Surrogate-model predictions

## zinc-blende cadmium telluride, defect pair of a N-on-Te substitution and a Cd vacancy
ML-hybrid DFT (HSE06) results
E_bind (positive = bound) for N(Te)[1−] + V(Cd)[1−] ⇌ (N(Te)-V(Cd))[2−]: -0.19 eV

## InGaZnO4 (P2/m), Na on In's site next to Nb on Ga's site, an ordered alloy
surrogate hybrid DFT (HSE06) results
E_bind (positive = bound) for Na(In)[1−] + Nb(Ga)[2+] ⇌ (Na(In)-Nb(Ga))[1+]: 0.85 eV